Values estimated by a neural network:

According to ML-r²SCAN+rVV10, a-Te0.43Se0.42P0.15 (remark: a learned potential made the glass) has an E_form of 0.09 eV/atom. According to ML-r²SCAN+rVV10, a-Hf0.69Al0.2Si0.11O1.9 (remark: a learned potential made the glass) has an E_form of -3.55 eV/atom. According to ML-r²SCAN, Fe0.85B0.07Si0.04Ta0.04 amorphous alloy (remark: a learned potential made the glass) has an E_form of 0.08 eV/atom. According to ML-r²SCAN+rVV10, a-Ge0.56Ba0.44O1.56 (remark: a learned potential made the glass) has an E_form of -2.38 eV/atom. According to ML-r²SCAN+rVV10, a-Al0.67Ti0.18Mg0.15O1.51 (remark: a learned potential made the glass) has an E_form of -3.21 eV/atom. According to ML-r²SCAN+rVV10, amorphous Zr38Nb28Hf20Y14 oxide (remark: a learned potential made the glass) has an E_form of -3.47 eV/atom. According to ML-r²SCAN, amorphous Ti52Cu28Zr20 (remark: a learned potential made the glass) has an E_form of 0.04 eV/atom. At the ML-r²SCAN+rVV10 level, amorphous silicon lanthanum zirconium oxynitride (Si0.57La0.33Zr0.1O0.937N0.599) (remark: a learned potential made the glass) shows an E_form of -2.55 eV/atom. At the ML-r²SCAN+rVV10 level, a-SiHfOx (Si:Hf = 92:8) (remark: a learned potential made the glass) shows an E_form of -3.02 eV/atom. At the ML-r²SCAN+rVV10 level, a-Ta0.5Zr0.5O2.25 (remark: a learned potential made the glass) shows an E_form of -3.33 eV/atom. According to ML-r²SCAN, Co0.78B0.18Cr0.04 amorphous alloy (remark: a learned potential made the glass) has an E_form of 0.07 eV/atom. At the ML-r²SCAN+rVV10 level, a-Ta0.88H0.07N0.05 (mass density 2.188 g cm⁻³) (remark: a learned potential made the glass) shows an E_form of 0.14 eV/atom. At the ML-r²SCAN+rVV10 level, amorphous Ta46Hf35Al19 oxide (remark: a learned potential made the glass) shows an E_form of -3.29 eV/atom. According to ML-r²SCAN, Fe0.66B0.23Mo0.11 amorphous alloy (remark: a learned potential made the glass) has an E_form of 0.06 eV/atom. According to ML-r²SCAN+rVV10, a-Si0.59K0.26Mg0.15O1.46 (remark: a learned potential made the glass) has an E_form of -2.88 eV/atom. At the ML-r²SCAN+rVV10 level, a-Al0.4B0.34Si0.26O1.63 (remark: a learned potential made the glass) shows an E_form of -2.89 eV/atom. According to ML-r²SCAN, amorphous Co63B28Si9 (remark: a learned potential made the glass) has an E_form of -0.07 eV/atom. At the ML-r²SCAN level, Co0.68P0.21Si0.11 amorphous alloy (remark: a learned potential made the glass) shows an E_form of -0.21 eV/atom. At the ML-r²SCAN+rVV10 level, amorphous B78C15N7 at 2.258 g/cm³ (remark: a learned potential made the glass) shows an E_form of 0.14 eV/atom. At the ML-r²SCAN+rVV10 level, a-Si0.37Lu0.27Ti0.18Y0.18O1.78 (remark: a learned potential made the glass) shows an E_form of -3.42 eV/atom. At the ML-r²SCAN+rVV10 level, amorphous Si66Mg19Zr15 oxynitride with 22% N (remark: a learned potential made the glass) shows an E_form of -2.61 eV/atom. At the ML-r²SCAN+rVV10 level, a-B0.88C0.12 (mass density 2.475 g cm⁻³) (remark: a learned potential made the glass) shows an E_form of 0.25 eV/atom. According to ML-r²SCAN+rVV10, amorphous Ge19Ga18Se48Te15 (remark: a learned potential made the glass) has an E_form of -0.31 eV/atom. According to ML-r²SCAN+rVV10, amorphous Al32Zr28Ti25Mo15 oxide (remark: a learned potential made the glass) has an E_form of -3.20 eV/atom.